Neural-network predictions for known or invented materials (not simulated directly):

TiPtZn in Cmcm, #63
functional: ML-r2SCAN
Young's modulus: 155 GPa

GdAl2AgGe3Bi2 in Pbcm, #57
functional: ML-r2SCAN
density: 7.5 g/cm³